The (111) surface of BaCaTe2 (space group Fd-3m) (from the bulk band edges) was studied in ML-HSE, where its ionization potential equals 3.81 eV.
The (010) surface of TaTiW4O11 (space group Pc) (from the bulk band edges) was studied in ML-HSE, where its ionization potential equals 5.76 eV.
The (211) surface of MgWO4 (space group P-43m) (from the bulk band edges) was studied in ML-HSE, where its ionization potential equals 9.44 eV.
the Ba$_{5}$Sr$_{3}$Si$_{3}$Se$_{3}$S$_{12}$(001) surface (space group Cmc2$_{1}$) (from the bulk band edges) was studied in ML-HSE, where its ionization potential equals 5.22 eV.
Within ML-HSE, the manganese(II) sulfide(110) surface (space group Fm$\bar{3}$m) (from the bulk band edges) is found to have an ionization potential of 5.69 eV.
Within ML-r2SCAN+rVV10, the (001) surface of CHKN2 (space group P212121) (from the bulk band edges) is found to have an ionization potential of 5.05 eV.
Within ML-HSE, the Mg$_{4}$SiGe$_{3}$O$_{4}$F$_{16}$(100) surface (space group C2) (from the bulk band edges) is found to have an ionization potential of 10.50 eV.
the beryllium aluminate(010) surface (space group Pm) (from the bulk band edges) was studied in ML-r²SCAN, where its ionization potential equals 7.57 eV.